To the reader: each result here is what a machine-learned model estimates the named functional would give, not a calculation or measurement. Some random noise has been added.

Density functional theory with estimated HSE06 puts the pairwise binding energy for an added Sc atom on top of the layer and the V_Mo defect side by side in monolayer MoSe2 (remark: all defects neutral) at 6.7 eV.
Note that the estimated HSE06 neutral-pair binding energy (positive when the pair is more stable than its separate neutral parts) for a single As atom replacing Si in the first coordination shell of one Hf atom in an interstitial position in Si is 0.1 eV.
For a layer of Au(111) on a substrate of Mo-ended Mo2B(001) (CuAl2 structure) with C at an areal density of 3.3 nm^-2 sandwiched between them (remark: not checked against measurements), the estimated r2SCAN relaxed work of separation is 2.1 J/m2.
The estimated HSE06 prediction for the trapping energy (energy released when the neutral cluster binds one more neutral interstitial) of an extra W atom between lattice sites bound to a single Be3V defect in Si (Fd-3m) is 2.11 eV.
The relaxed work of separation (cost per unit area of detaching the film, with the impurity on the more favourable face) for the Pt(001)/RuO2(110) (rutile structure) boundary decorated with O at 1/2 monolayer coverage (remark: this method has passed no lab check, and failed one on pairs that react), according to estimated r2SCAN+rVV10, is about 1.74 J/m2.
Checked the estimated r2SCAN segregation energy (minimum dopant energy over interface sites minus its energy within the semiconductor) for Ag at an interstitial site at the interface between CoSi2 and Si(111) (remark: an idealized interface) and got -0.7 eV.
Turning to the Au_i defect placed at the OsO2 (relaxed from COD 9007542)-on-SiGe(001) interface (remark: an idealized interface), the estimated r2SCAN best-site segregation energy amounts to -2.94 eV.
